Estimates, from a fitted model

Table. ML-estimated band-gap energy [eV].
Be0.1Hg0.9Te [R3m]: 0.24
Mg₂HoTa₀.₈₅Nb₀.₁₅O₆: 4.53
Cs2 H9 Mn1: 3.37
ordered Y₂Se₁.₅S₁.₅: 2.52
LiNb₀.₉₅Cr₀.₀₅S₂: 1.18
Na1 P2 S6 V1: 1.59
Ag₄Bi₁.₉₄As₀.₀₆O₅: 2.10
Ti₀.₀₂₃Cr₁.₉₅₂As₀.₀₅Se₃: 0.80